- LiAu2Si: ML-estimated elastic stiffness constant C44 ~ 46.4 gigapascals